These calculated values have been blurred a little, so none is exact

compound & case & theory & binding energy for Ba_Hf(-2) + Sn_Hf(0) → Ba_Hf–Sn_Hf(-2) [eV] \\
\hline
monoclinic HfO2 & complex of a Ba atom occupying a Hf site and a Sn_Hf substitution & approximate HSE06 & 0.34 \\